Machine-learning estimates, not calculations

Compound; Space group; Case; Theory; Result
alpha-Al2O3; R-3c; La on Al's site next to Se on O's site; ML-estimated HSE06 hybrid DFT; Eb (positive = bound) for Fermi level in the middle of the gap 0.36 eV
monoclinic ZrO2; P21/c; P on O's site next to interstitial F; surrogate HSE06 hybrid DFT; Eb (positive = bound) for neutral defects 3.04 eV
low quartz (SiO2); -; B atom occupying a Si lattice site adjacent to the Cu interstitial; ML-predicted HSE06 hybrid DFT; Eb (positive = bound) for (B_Si-Cu_i)[2-] from B_Si[-] + Cu_i[-] -0.35 eV
argutite (GeO2); -; Ba atom occupying a Ge lattice site adjacent to a Ga atom occupying a Ge lattice site; ML-HSE06 hybrid DFT; Eb (positive = bound) for (Ba_Ge-Ga_Ge)[3-] from Ba_Ge[2-] + Ga_Ge[-] -0.7 eV
beta-Ga2O3; -; Mo atom occupying a Ga lattice site adjacent to a S atom occupying an O lattice site; ML-estimated HSE06 hybrid DFT; Eb (positive = bound) for (Mo_Ga-S_O)[6+] from Mo_Ga[2+] + S_O[4+] -1.97 eV
wurtzite AlN; P6_3mc; C atom occupying a N lattice site adjacent to a native N interstitial; estimated HSE06 hybrid DFT; Eb (positive = bound) for (C_N-N_i)[3+] from C_N[+] + N_i[2+] 3.07 eV
monoclinic HfO2; P2_1/c; Al atom occupying a Hf lattice site adjacent to a Mo atom occupying a Hf lattice site; ML-predicted HSE06 hybrid DFT; Eb (positive = bound) for Fermi level at the host's own trapped hole's level -0.06 eV
zinc-blende SiGe; F-43m; As on Si's site next to Pd on Si's site, an ordered alloy; ML-predicted HSE06 hybrid DFT; Eb (positive = bound) for Fermi level at the conduction band minimum 0.55 eV
hexagonal GaN; -; P atom occupying a N lattice site adjacent to the Cr interstitial; ML-estimated HSE06 hybrid DFT; Eb (positive = bound) for (P_N-Cr_i)[+] from P_N[0] + Cr_i[+] 0.32 eV
diamond cubic Si; Fd-3m; I on Si's site next to interstitial N; ML-estimated HSE06 hybrid DFT; Eb (positive = bound) for (I_Si-N_i)[+] from I_Si[+] + N_i[0] 1.55 eV
bixbyite Y2O3; -; Ba atom occupying an Y lattice site adjacent to the Mn interstitial; estimated HSE06 hybrid DFT; Eb (positive = bound) for neutral defects 3.33 eV
4H-SiC; -; In atom occupying a C lattice site adjacent to the F interstitial; ML-HSE06 hybrid DFT; Eb (positive = bound) for neutral defects 2.54 eV
HfSiO4; I4_1/amd; Nb atom occupying a Hf lattice site adjacent to a Si-on-Hf antisite defect; ML-HSE06 hybrid DFT; Eb (positive = bound) for (Nb_Hf-Si_Hf)[-] from Nb_Hf[-] + Si_Hf[0] 0.34 eV
c-BN; -; F interstitial adjacent to the Li interstitial; ML-predicted HSE06 hybrid DFT; Eb (positive = bound) for (F_i-Li_i)[2+] from F_i[+] + Li_i[+] 0.02 eV